Al8Mg7Ba3Si7 (space group P4332) | ML-r2SCAN meta-GGA | bulk modulus K 60 GPa
Nb7EuO19 (space group P-6c2) | ML-r2SCAN meta-GGA | bulk modulus K 168 GPa
Al3Ni2Mn (space group P-3m1) | ML-DFT (PBEsol) | bulk modulus K 169 GPa
CuMnTlF6 (space group P-31c) | ML-r2SCAN+U | bulk modulus K 43.0 GPa
Pb2HfH2I2 (space group P-3m1) | ML-r2SCAN+rVV10 | bulk modulus K 26.4 GPa
InNbIr2 (space group I4/mmm) | ML-DFT (PBEsol) | bulk modulus K 251 GPa
ScTe5 (space group Cmcm) | ML-r2SCAN+D4 | bulk modulus K 20.8 GPa
Y3ScHg4Sr4K8As4 (space group Pm) | ML-r2SCAN+rVV10 | bulk modulus K 17.6 GPa
Na4Ba3Ge2N6 (space group C2/m) | ML-r2SCAN meta-GGA | bulk modulus K 65 GPa
K3Cs4SbS5 (space group R3) | ML-r2SCAN meta-GGA | bulk modulus K 15.8 GPa
Co3Ag2Cu2 (space group C2/m) | ML-r2SCAN meta-GGA | bulk modulus K 143 GPa
Pd19Co15Ta2 (space group Pmmm) | ML-r2SCAN meta-GGA | bulk modulus K 192 GPa